Surrogate-model predictions

formula  space group  case  method  result
3C-SiC  F-43m  B_Si-P_C pair  ML-HSE06  energy gain upon B_Si(0) + P_C(+1) → B_Si–P_C(+1) 1.27 eV
baddeleyite-type HfO2  -  Si on O's site next to a vacancy of Hf  surrogate HSE06  association energy for Si_O(0) + v_Hf(-4) → Si_O–v_Hf(-4) 2.31 eV
wurtzite GaN  -  nearest-neighbour configuration of the Cl_i defect and the F_i defect  estimated HSE06  binding energy (positive if they attract) (Cl_i(+1) + F_i(-1) → Cl_i–F_i(0)) 1.3 eV